Approximate values: calculated results with some random noise added.

The short answer is that the approximate DFT (r2SCAN) unrelaxed work of separation for Pt3Hf on amorphous HfO2 (remark: a learned potential made the glass) is about 2.70 J/m².
We report the approximate r2SCAN+rVV10 unrelaxed work of separation for ML InSe supported on Sc (0001) (remark: the sheet didn't stay whole) as 7.09 J/m².
In approximate DFT (r2SCAN), the unrelaxed work of separation associated with a crystalline Ti3WC4 gate electrode on HfSiO4, with 4.5 O/nm² at the interface (remark: a learned potential made the glass) is 1.08 J/m².
The unrelaxed work of separation that approximate DFT (r2SCAN) assigns to a Mo3Zr gate electrode on ZrO2 (remark: a learned potential made the glass) is about 3.4 J/m².
The unrelaxed work of separation for a crystalline V3Ag gate electrode on Al2O3, with 7 O/nm² at the interface (remark: a learned potential made the glass), according to approximate DFT (r2SCAN), is about 1.23 J/m².
[approximate DFT (r2SCAN)] The unrelaxed work of separation for a crystalline Tc gate electrode on ZrO2, with 2 O/nm² at the interface (remark: a learned potential made the glass) is about 2.35 J/m².
Estimated unrelaxed work of separation for monolayer InSe on RhTe2 (approximate r2SCAN+rVV10): about 0.51 J/m².
For ML InSe supported on TiS2, the unrelaxed work of separation at the approximate r2SCAN+rVV10 level of theory is about 0.34 J/m².
The approximate DFT (r2SCAN) functional places the unrelaxed work of separation for a Nb3Mo gate electrode on SiO2 (remark: a learned potential made the glass) at 1.74 J/m².
The approximate DFT (r2SCAN) data give the unrelaxed work of separation for a crystalline Zr3TiN4 gate electrode on Al2O3, with 7 O/nm² at the interface (remark: a learned potential made the glass) as 4.59 J/m².
The approximate DFT (r2SCAN) prediction for the unrelaxed work of separation of a CaTa gate electrode on SiO2 (remark: a learned potential made the glass) is 2.8 J/m².
